Learned estimates of DFT results for possibly hypothetical materials (not calculations)

With ML-r²SCAN, we obtain for monoclinic Ca3CoGe3 in C2/m a ΔH_f of -0.56 eV/atom.
With ML-r²SCAN, we obtain for Po3BN5 in Pbam a ΔH_f of 0.22 eV/atom.
Calculations on orthorhombic Rb2CdRuF7 in Pca2_1 with ML-r²SCAN yield a ΔH_f of -2.51 eV/atom.
Calculations on monoclinic Ba6Y2In2Pt17Rh3 in C2 with ML-r²SCAN yield a ΔH_f of -0.79 eV/atom.
Calculations on GaTh31N32 in P-4m2 with ML-r²SCAN yield a ΔH_f of -1.73 eV/atom.
Calculations on tetragonal Sc4Ni3Zn in P4/mmm with ML-r²SCAN yield a ΔH_f of -0.44 eV/atom.
Calculations on orthorhombic Tb4SiSe2 in Cmcm with ML-r2SCAN+rVV10 yield a ΔH_f of -1.48 eV/atom.
Calculations on tetragonal Pa6Nb2Zn6MoPt2 in P-4m2 with ML-r²SCAN yield a ΔH_f of -0.29 eV/atom.
With ML-r²SCAN, we obtain for orthorhombic Na4Ti5O12 in Ama2 a ΔH_f of -2.98 eV/atom.
With ML-r²SCAN, we obtain for monoclinic Cu2Au6Sn in C2/m a ΔH_f of 0.00 eV/atom.
Calculations on tetragonal Mg3Te2Se in P4/mmm with ML-r2SCAN+rVV10 yield a ΔH_f of -1.10 eV/atom.
With ML-r²SCAN, we obtain for hexagonal La9Nb6Zn9Fe3Si11 in P-62m a ΔH_f of -0.51 eV/atom.